Neural-network predictions for materials that may not exist

## AlGaSb (Al fraction 0.875)/Al0.0625Ga0.9375As0.3125Sb0.6875 heterostructure, strained to In0.6875Ga0.3125As (001)
ML-HSE06 + spin-orbit coupling results
remark: this method failed a lab check
CBO (Al0.0625Ga0.9375As0.3125Sb0.6875 relative to Al0.875Ga0.125Sb): -0.35 eV

## I4/mmm NbGa3(001) contact on Cmcm InI(010)
ML-r2SCAN+rVV10 with HSE06 band edges results
remark: this method failed a lab check
electron Schottky barrier: 0.61 eV

## strontium yttrium hafnium oxide glass (Sr0.52Y0.3Hf0.18O1.33)
ML-DFT-r2SCAN results
remark: a learned potential made the glass
ε(0): 15.6

## Pt2SnMg (space group P4/mmm), (001) surface
ML-r2SCAN+rVV10 results
surface energy per unit area: 1.12 J/m2

## Hf-H-N glass (15 at.% H and 6 at.% N, balance Hf, 2.060 g/cm3)
ML-r2SCAN+rVV10 results
remark: a learned potential made the glass
modulus of elasticity in tension: 103 GPa

## Fm-3m Pt(111) contact on Pnma BaSi2O5(100)
ML-r2SCAN+rVV10 with HSE06 band edges results
remark: this method failed a lab check
electron Schottky barrier: 4.80 eV

## Mo3La on amorphous Al2O3 with 7 O/nm² between them
ML-DFT-r2SCAN results
remark: a learned potential made the glass
unrelaxed work of adhesion: 2.43 J/m2

## Na2NiSi5O12 (space group P2/c), point defect Si_Ni, in the growth environment that most promotes this defect
ML-r2SCAN with HSE06 band edges results
remark: further charges may be stable
defect formation energy at mid-gap: 2.95 eV